1. Ca2Mg3Pt2 (space group C2/m): ML-DFT (r2SCAN) elastic constant (C44) 37.5 GPa
2. Ca$_{2}$Ru$_{7}$B$_{8}$ (space group P4$_{2}$/m): ML-DFT (r2SCAN) elastic constant (C44) 113.5 GPa
3. Li3NbO4 (space group Pmn21): ML-DFT (r2SCAN) elastic constant (C44) 35.0 GPa
4. Sr$_{5}$Nb$_{2}$Sb (space group I4/mcm): ML-DFT (r2SCAN) elastic constant (C44) 20.8 GPa
5. Sc$_{4}$RhH$_{4}$ (space group I4/m): ML-DFT (r2SCAN) elastic constant (C44) 45.3 GPa
6. RbGa$_{7}$ (space group R$\bar{3}$m): ML-r²SCAN+rVV10 elastic constant (C44) 26.3 GPa
7. MgMn4S5 (space group I4/mmm): ML-DFT (r2SCAN) elastic constant (C44) 48.8 GPa
8. Sr$_{2}$Pt$_{3}$Ga$_{5}$ (space group Ibam): ML-DFT (r2SCAN) elastic constant (C44) 44.5 GPa
9. Ta$_{2}$RhGa$_{3}$ (space group R$\bar{3}$m): ML-DFT (r2SCAN) elastic constant (C44) 103.3 GPa
10. HfAs (space group P6$_{3}$/mmc): ML-DFT (r2SCAN) elastic constant (C44) 117.7 GPa
11. GaZn$_{2}$Rh$_{4}$ (space group Cmmm): ML-DFT (r2SCAN) elastic constant (C44) 105.3 GPa
12. CrV$_{3}$O$_{9}$ (space group Cc): ML-r²SCAN+U elastic constant (C44) 34.7 GPa
13. Sc5Nb (space group C2/m): ML-DFT (r2SCAN) elastic constant (C44) 37.1 GPa
14. Y3Si3BrO8 (space group Cmcm): ML-DFT (r2SCAN) elastic constant (C44) 37.8 GPa
15. La6Mg6CdRh15 (space group P3m1): ML-DFT (r2SCAN) elastic constant (C44) 30.3 GPa
16. Sc$_{2}$S$_{5}$ (space group Imm2): ML-r²SCAN+rVV10 elastic constant (C44) 19.9 GPa